Estimates for ideal, clean interfaces

* Au(001) on Nb2O5(100) (B-type pentoxide structure): ML-estimated r2SCAN+rVV10 (remark: this method failed a lab check: a work of adhesion's change between two substrates) work of separation 0.68 J/m²
* P63mc Ru7B3(10-10) on Fd-3m MgCu2(100): ML-estimated r2SCAN+rVV10 work of separation 3.74 J/m²
* Fm-3m NaBr(110) on Pbam Pb3O4(100): ML-estimated r2SCAN+rVV10 work of separation 0.42 J/m²
* NdPt$_2$ (110)/AlP (110) interface: ML-estimated r2SCAN+rVV10 (remark: this method failed a lab check: work of separation) work of separation 2.32 J/m²
* Hf$_5$Si$_3$ (10$\bar{1}$0)/rhombohedral Ga$_2$O$_3$ (01$\bar{1}$2) interface: ML-estimated r2SCAN+rVV10 (remark: this method failed a lab check: work of separation) work of separation 3.23 J/m²
* P6/mmm YGa2(11-20) on Pm-3m RuAl(100): ML-estimated r2SCAN+rVV10 work of separation 4.68 J/m²
* NbIr (101)/Hf$_3$Si$_2$ (100) interface: ML-estimated r2SCAN+rVV10 work of separation 4.51 J/m²
* Fm-3m Co2MnGa(111) on I4/mmm MoSi2(110): ML-estimated r2SCAN+rVV10 work of separation 4.25 J/m²
* R32 Ni3S2(10-11) on P-43m Cu3TaS4(100): ML-estimated r2SCAN+rVV10 (remark: this method failed a lab check: work of separation) work of separation 1.15 J/m²
* Pb (100)/Hf$_2$Te (001) interface: ML-estimated r2SCAN+rVV10 work of separation 0.92 J/m²
* Ru$_7$B$_3$ (11$\bar{2}$0)/HfS$_2$ (0001) interface: ML-estimated r2SCAN+rVV10 (remark: this method failed a lab check: work of separation) work of separation 1.38 J/m²
* NdGa$_2$ (0001)/Cu$_2$CdSiTe$_4$ (110) interface: ML-estimated r2SCAN+rVV10 (remark: this method failed a lab check: work of separation) work of separation 1.94 J/m²
* Sn (110)/cubic CuI (110) interface: ML-estimated r2SCAN+rVV10 (remark: this method failed a lab check: work of separation) work of separation 0.54 J/m²
* P6/mmm BaAg5(0001) on Pm-3m BaNbO3(111): ML-estimated r2SCAN+rVV10 work of separation 1.99 J/m²
* P4/mbm Hf3Si2(100) on Pm-3m MgPd(100): ML-estimated r2SCAN+rVV10 work of separation 4.15 J/m²
* CaCN$_2$ (01$\bar{1}$2)/MgI$_2$ (0001) interface: ML-estimated r2SCAN+rVV10 work of separation 0.26 J/m²